Crystal; Symmetry; Case; Theory; Remark; Result
Sn2TlO4; Imma; (120) slab; ML-r2SCAN+U; -; work function 4.1 eV
amorphous germanium aluminum oxynitride (Ge0.57Al0.43O1.046N0.492); -; -; ML-DFT (r2SCAN); a learned potential made the glass; formation energy -2.0 eV/atom
BaSr2Au8Sn3; C2/m; -; ML-DFT (r2SCAN); -; bulk modulus 66 GPa
YZrRe4; P6_3mc; (11-20) slab; ML-DFT (LDA); -; work function 4.3 eV
Ba2TiMnMo4O16; P-1; -; ML-r2SCAN+U; -; formation energy -2.5 eV/atom
TaPd3–Si(100) interface, with segregated Ti; -; -; ML-r2SCAN with HSE06 band edges; this method failed a lab check; electron barrier 0.5 eV
Na4BaBi2; R-3m; -; ML-PBEsol+U; without LO-TO splitting; highest zone-center phonon 165 cm-1
W2O3S; P-6m2; -; ML-r2SCAN+rVV10; -; mean linear thermal expansion at 300 K 6 ppm/K